Cd₁₁HfMg₄Se₁₆ [I4̄2m, No. 121] by ML-r2SCAN+rVV10 -> bulk modulus 50.5 GPa
La₁₈.₂Ta₁₂Ti₂.₁Si₂.₁O₆₅.₆ glass by an ML model of a learned potential -> density 6.09 g/cm³
germanium-silicon-tellurium-selenium glass (6 at.% Ge, 7 at.% Si, 81 at.% Te and 6 at.% Se) by ML-r2SCAN+rVV10 (remark: a learned potential made the glass) -> formation energy 0.06 eV/atom
iron-cobalt-zirconium-boron glass (41 at.% Fe, 17 at.% Co, 9 at.% Zr and 33 at.% B) by ML-r²SCAN (remark: a learned potential made the glass; the modulus is about 15% above a fully relaxed glass's) -> Young's modulus 192 GPa
Pt₃Ru₂Y [P6/mmm, No. 191], Ru–Pt antisite pair, charge: 0 by ML-r²SCAN -> energy to exchange two nearby atoms 0.16 eV
Ba₀.₅Pb₀.₅SnO₃/AgTaO₃ heterojunction, strained to Ba₀.₅Pb₀.₅ZrO₃ (001) by an ML model of a dielectric-dependent hybrid with spin–orbit coupling (remark: this method failed a lab check) -> electron barrier from the first layer into the second 0.71 eV
Cu₃Ga₂Ti₄ [P3̄1m, No. 162] by ML-r2SCAN+rVV10 -> bulk modulus 138 GPa
gallium-arsenic glass (46 at.% Ga and 54 at.% As) by ML-r2SCAN+D3 (remark: a learned potential made the glass) -> formation energy -0.41 eV/atom